formula, space group, method, optical reflectivity R at 450 nm [%]
orthorhombic Sc15Co6Si2B3C3, Pbam, ML-DFT (r2SCAN), 47
Y2Zn3Cu6Os, R3m, ML-DFT (r2SCAN), 56
Mg2ZrCu9, R-3m, ML-DFT (r2SCAN), 59
tetragonal InNiSb, I41md, ML-r²SCAN+rVV10, 51
tetragonal BiSc2O2, I4/mmm, ML-DFT (r2SCAN), 30
cubic Mg2FeAg, Fm-3m, ML-DFT (r2SCAN), 64
tetragonal LaMgGa3, I-4m2, ML-DFT (r2SCAN), 58
orthorhombic BaCuPu2N4, Cmcm, ML-DFT (r2SCAN), 28
KMnAuGe2, I-4m2, ML-DFT (r2SCAN), 46
tetragonal LaPt2Sc2, I4/mmm, ML-DFT (r2SCAN), 37
orthorhombic MgAu6Zn5, Cmmm, ML-DFT (r2SCAN), 73
tetragonal ordered Ti0.5Zr2.5In2, P4/mmm, ML-DFT (r2SCAN), 47
rhombohedral NaW4S8, R-3m, ML-DFT (r2SCAN), 32
hexagonal La2Ni2Ga3, P-6m2, ML-DFT (r2SCAN), 51
tetragonal TaCPtAu, P4/mmm, ML-DFT (r2SCAN), 50
orthorhombic La2Ir2Cu, Immm, ML-DFT (r2SCAN), 49